Estimates from a network trained on simulations for real and hypothetical materials (not first-principles results):

With ML-DFT (r2SCAN), we obtain for amorphous Si93Al4Y3 oxide (remark: a learned potential made the glass) a predicted gap with tail states of 5.2 eV.
Calculations on glassy Ti/Mg-doped SiO2 (13 cation % Ti and 2 cation % Mg) with ML-hybrid DFT (HSE06) (remark: a learned potential made the glass) yield a predicted gap with tail states of 4.9 eV.
With ML-r²SCAN+D3, we obtain for glassy gallium-antimony-selenium-sulfur (9 at.% Ga, 4 at.% Sb, 30 at.% Se and 57 at.% S) (remark: a learned potential made the glass) a predicted gap without tail states of 1.5 eV.
Calculations on amorphous Ge21Si17Se62 with ML-hybrid DFT (HSE06) (remark: a learned potential made the glass) yield a predicted gap without tail states of 2.4 eV.
With ML-hybrid DFT (HSE06), we obtain for glassy Si-La-Ta-Al-O (cation ratio Si:La:Ta:Al = 41:34:19:6) (remark: a learned potential made the glass) a predicted gap with tail states of 5.4 eV.
With ML-DFT (r2SCAN), we obtain for glassy Al-Mg-O (cation ratio Al:Mg = 69:31) (remark: a learned potential made the glass) a predicted gap with tail states of 3.8 eV.
With ML-hybrid DFT (HSE06), we obtain for amorphous Te9Ge7Si8S59Se17 (remark: a learned potential made the glass) a predicted gap without tail states of 2.5 eV.
With ML-hybrid DFT (HSE06), we obtain for glassy Si23.3Ba13.9Ta3.7O38.5N20.7 (remark: a learned potential made the glass) a predicted gap with tail states of 3.9 eV.
Calculations on amorphous As24Ga8Te58Se10 with ML-hybrid DFT (HSE06) (remark: a learned potential made the glass) yield a predicted gap without tail states of 1.4 eV.
Calculations on glassy Sr-Si-Y-O (cation ratio Sr:Si:Y = 54:32:14) with ML-hybrid DFT (HSE06) (remark: a learned potential made the glass) yield a predicted gap with tail states of 4.9 eV.
With ML-DFT (r2SCAN), we obtain for glassy Si25.2Sc5.2Mg3.7Al3O56N6.9 (remark: a learned potential made the glass) a predicted gap with tail states of 3.7 eV.
Calculations on amorphous Si48Al44Ti5Sc3 oxynitride with 30% N with ML-DFT (r2SCAN) (remark: a learned potential made the glass) yield a predicted gap with tail states of 2.4 eV.